# room-temperature ML-estimated Debye temperature θ_D for IrBi2Pd
value = '174 K'
Panel (b): S₀.₉₄O₀.₀₆N, room-temperature ML-estimated θ_D 225 K.
The tabulated ML-estimated Debye temperature Θ_D of InMn₃ is 260 kelvin.
Worth remembering: LaNi₂AsGe has an ML-estimated Debye temperature of 356 kelvins.